Task: estimate the ML-r²SCAN+rVV10 result for amorphous Zn69Co18Ga13 oxide (remark: a learned potential made the glass).
Answer: density 5.47 g/cm³

Task: estimate the ML-r²SCAN with hybrid band edges result for amorphous Sr₀.₅Ta₀.₅O₁.₀₇N₀.₄₆ on top of GaN (remark: a learned potential made the glass; this method failed a lab check).
Answer: electron barrier 1.48 eV

Q: What does an ML model of a dielectric-dependent hybrid + spin-orbit coupling give for KNbO3/SrZrO3 on SrTiO3(001) (remark: this method failed a lab check)?
A: The electron barrier from the first layer into the second is 2.61 eV.

Q: What does ML-r²SCAN+rVV10 with HSE06 band edges give for Pt3Sn(111) on MgGa2O4(001) (spinel structure)?
A: The electron barrier is 2.04 eV.

Q: What does ML-r2SCAN give for Sm₂SiO₅ (C2/c, monoclinic)?
A: The energy of formation is -3.59 eV/atom.

Q: What does ML-r²SCAN+rVV10 give for InSc₃Se₄ (P4/nmm, tetragonal)?
A: The energy of formation is -1.63 eV/atom.

Task: estimate the ML-r2SCAN result for the (201̄) facet of Am₂O₂Br (C2/m, monoclinic).
Answer: surface energy 0.43 J/m2

Task: estimate the ML-r²SCAN+rVV10 with HSE06 band edges result for a film of Re (0001) on quartz-type SiO₂ (0001).
Answer: electron barrier 2.68 eV

Task: estimate the ML-r²SCAN+rVV10 result for Cd₃Pd(H₂SbO₃)₈·4H₂O (P1, triclinic).
Answer: shear modulus 13.1 GPa

Task: estimate the ML-r²SCAN+rVV10 result for glassy Al₀.₆₇Hf₀.₁₃Si₀.₁₂Zr₀.₀₈O₁.₆₇ (remark: a learned potential made the glass).
Answer: density 4.30 g/cm³

Q: What does ML-r²SCAN with HSE06 band edges give for a nitrogen antisite on the boron site in Mg₃BN₃ (P4/mmm, tetragonal) (in the growth limit that most favours this defect) (remark: further charges may be stable)?
A: The formation energy with Fermi level in mid gap is 3.22 eV.

Q: What does ML-r²SCAN+rVV10 with HSE06 band edges give for cubic Pd₃Sn (111) on top of tetragonal Sr₃Ti₂O₇ (001) (remark: this method failed a lab check)?
A: The electron barrier is 1.21 eV.

Q: What does ML-r2SCAN give for W₂Nb₃Si₃C (P6₃/mcm, hexagonal)?
A: The bulk modulus is 245 GPa.

Q: What does ML-r²SCAN+rVV10 with HSE06 band edges give for rhombohedral Fe₂O₃ (011̄2) covered by orthorhombic ZnSiN₂ (010)?
A: The valence offset (film less substrate) is 0.00 eV.

Q: What does ML-r2SCAN give for largely disordered Al₃Pt on an amorphous ZrO₂ substrate (remark: a learned potential made the glass; this method failed a lab check)?
A: The effective work function is 3.60 eV.

Task: estimate the ML-r2SCAN result for YBiCd2O2Se2 (P4mm) (remark: without LO-TO splitting).
Answer: top optical phonon 460 cm-1